Output of a DFT surrogate for real and hypothetical materials (not simulated directly):

crystal & symmetry & system & functional & VBM depth below vacuum [eV] \\
\hline
monoclinic K3Mg2F7 & C2 & (100) slab, from the bulk band edges & ML-r²SCAN+U & 7.0 \\
C16H12TiO12 & P-1 & (001) surface, from the bulk band edges & ML-r²SCAN+rVV10 & 6.1 \\
hexagonal Cu3As7O19 & P63/m & (0001) slab, from the bulk band edges & ML-r2SCAN meta-GGA & 6.1 \\
tetragonal Mg2BeZnSi2Ge2N8 & I-4 & (210) slab, from the bulk band edges & ML-r2SCAN meta-GGA & 6.2 \\
hexagonal Sr3Nb6Si4O26 & P-62m & (10-10) slab, from the bulk band edges & ML-HSE06 hybrid DFT & 8.8 \\
monoclinic Pb2As3O6Cl & P21/m & (001) slab, from the bulk band edges & ML-r2SCAN meta-GGA & 6.2 \\
tetragonal CeNpO2Te & I4mm & (213) slab, from the bulk band edges & ML-r2SCAN meta-GGA & 3.2 \\
orthorhombic NbO2Cl & Pnma & (101) slab, from the bulk band edges & ML-r2SCAN meta-GGA & 8.6 \\